Surrogate-model predictions for possibly hypothetical materials.

cesium tetrabromoaluminate in Pnma was studied in ML-r2SCAN+SOC, where its spin-orbit-induced spin splitting in the valence band equals 0.00 meV.
TaP4Se3S3Br5 in P-1 was studied in ML-r2SCAN+SOC, where its spin-orbit-induced spin splitting in the valence band equals 0.00 meV.
Within ML-r2SCAN+SOC, HgGa3Te4 in P21 is found to have a spin-orbit-induced spin splitting in the valence band of 4.64 meV.
Within ML-r2SCAN+SOC, Sr2Sb2O2Te3 in C2/m is found to have a spin-orbit-induced spin splitting in the valence band of 0.00 meV.
Sr₂HfSnO₆ in P2₁/c was studied in ML-r2SCAN+SOC, where its spin-orbit-induced spin splitting in the valence band equals 0.00 meV.
Within ML-r2SCAN+SOC, orthorhombic potassium aluminate is found to have a spin-orbit-induced spin splitting in the valence band of 0.00 meV.
C₈H₆N₆NiBe in C2/c was studied in ML-r2SCAN+SOC, where its spin-orbit-induced spin splitting in the valence band equals 0.00 meV.
Within ML-r2SCAN+SOC, Cu₂SeBr₆ in R3̄ is found to have a spin-orbit-induced spin splitting in the valence band of 0.00 meV.
Cs₂CdSnTe₄ in Pna2₁ was studied in ML-r2SCAN+SOC, where its spin-orbit-induced spin splitting in the valence band equals 0.28 meV.
C₂₄H₂₂FeN₄B₂ in P1̄ was studied in ML-r2SCAN+SOC, where its spin-orbit-induced spin splitting in the valence band equals 0.00 meV.
Within ML-r2SCAN+SOC, Pb₁₃H₁₄Cl₂O₄ in P2₁ is found to have a spin-orbit-induced spin splitting in the valence band of 13.16 meV.
Within ML-r2SCAN+SOC, ordered Ba₀.₇₅Sr₀.₂₅CaMgAs₂ in P222₁ is found to have a spin-orbit-induced spin splitting in the valence band of 0.46 meV.